{"compound": "amorphous 25.3Al2O3–41.3HfO2–25.3MgO–8Y2O3 (mol%)", "method": "ML-r²SCAN", "remark": "a learned potential made the glass", "static relative permittivity": 13.7}
{"compound": "CdO4Sb2", "space_group": "P-1", "method": "ML-r²SCAN", "elastic shear modulus [GPa]": 17.8}
{"compound": "Mg11Zn12Pt2Au9", "space_group": "C2/c", "method": "ML-r²SCAN", "bulk modulus B [GPa]": 92}
{"compound": "B6O18Sr7Zr", "space_group": "R-3", "system": "Cl substitutional on O (Cl(O))", "method": "ML-r²SCAN with HSE06 band edges", "remark": "further charges may be stable", "(+1/0) defect level above the top of the valence band [eV]": 4.29}
{"compound": "amorphous Si0.69Al0.24Ta0.07O1.059N0.57", "method": "an ML model of a learned potential", "density [g/cm³]": 3.16}
{"compound": "Au8LaS16Sc7(100) surface", "space_group": "Pm", "method": "ML-r²SCAN", "γ_surf [J m-2]": 0.46}
{"compound": "C16H14ClNO3S", "space_group": "P1", "method": "ML-HSE06 with spin-orbit coupling where it matters, over all directions", "conduction-band effective mass [m0]": 6.8}
{"compound": "Mg4AlCdSiS6", "space_group": "P3m1", "system": "In on Cd's site", "method": "ML-DD-RSH-CAM", "remark": "further charges may be stable", "(+1/0) defect level above the top of the valence band [eV]": 1.37}
{"compound": "BaLa2Se5Zn", "space_group": "I4/mcm", "system": "La on the Ba site (La(Ba))", "method": "ML-r²SCAN with HSE06 band edges", "remark": "further charges may be stable", "(+1/0) defect level above the top of the valence band [eV]": 1.78}
{"compound": "film of crystalline HfNbTi2 on ZrO2", "method": "ML-r²SCAN", "remark": "a learned potential made the glass", "unrelaxed work of adhesion [J m-2]": 4.56}
{"compound": "Ta0.9Y0.1O2.4 deposited on 4H-SiC", "method": "ML-r²SCAN with hybrid band edges", "remark": "a learned potential made the glass; this method failed a lab check", "conduction band discontinuity (barrier for electrons) [eV]": 0.34}
{"compound": "C17H13BrClNO", "space_group": "P-1", "method": "ML-GW (G0W0@r²SCAN)", "estimated electronic band gap [eV]": 4.78}
{"compound": "Ca4Mn2Te3As6", "space_group": "Cmc21", "method": "ML-r²SCAN+rVV10", "conduction-band effective mass [m0]": 0.93}
{"compound": "Mo4O16Rb4Zr", "space_group": "C2/c", "system": "O vacancy (V(O))", "method": "ML-HSE", "remark": "further charges may be stable", "(+1/0) defect level above the top of the valence band [eV]": 4.25}
{"compound": "Pt3Sn(111)/LiTaO3(11−20) interface", "method": "ML-r²SCAN+rVV10 with HSE06 band edges", "n-type barrier height [eV]": 1.82}
{"compound": "Pu2Ir2Zn", "space_group": "Immm", "method": "ML-r²SCAN", "elastic shear modulus [GPa]": 33.4}